We study TmAl7C6, whose ML-estimated formation enthalpy is -0.54 eV/atom.
We study Cs2KDyCl6 (Fm-3m), whose ML-estimated a-axis lattice constant is 11.58 Å.
We study orthorhombic Ti0.41Pt1.59 (Pmma), whose ML-estimated hardness is 3.55 GPa.
We study Pb0.57Sn0.43Te, whose ML-estimated Debye temperature is 162 K.
We study Li4PH, whose ML-estimated conduction-band effective mass is 0.458 m_e.
We study BaSbPd, whose ML-estimated room-temperature thermal conductivity is 8 W/(m K).
We study LuMnCoWO6, whose ML-estimated band gap is 2.06 eV.
We study Zr3P2, whose ML-estimated resistivity ρ is 42 μΩ·cm.
We study Pt10K4N4O4, whose ML-estimated melting point is 1600 K.
We study NNi2Ge0.92Sn0.08, whose ML-estimated atomic volume Ω is 11.1 Å^3.
We study LaPt1.49Si0.51, whose ML-estimated Debye temperature is 220 K.
We study MnLaO2, whose ML-estimated room-temperature thermal conductivity is 25 W/(m K).